Formula	Space group	Theory	Result
cesium barium germanide CsBaGe3	C2/m, #12	ML-r²SCAN+rVV10 shifted to the HSE06 gap	maximum theoretical PV efficiency for a 0.5-micrometer-thick absorber (direct absorption only) 26.1 %
Ni6Ag intermetallic	R-3m, #166	ML-r2SCAN	reflectance at 650 nm 69.1 %
VPtIr2	C2/m	ML-r2SCAN	visible transmittance T_vis at a film thickness of 10 nm 7.93 %
CaMn4B	P6/mmm	ML-r2SCAN	Debye temperature from the mean phonon frequency 430 K